Predictions of a model fitted to DFT for possibly hypothetical materials (not simulated directly).

P-3m1 BaMg2As2(0001) on a P21/c NdS2(100) substrate
functional: ML-r2SCAN+rVV10
remark: this method failed a lab check
separation work: 0.73 J m⁻²

Fm-3m Cu(111) on a P63/mmc Sc2O2S(0001) substrate
functional: ML-r2SCAN+rVV10
remark: this method failed a lab check
separation work: 0.81 J m⁻²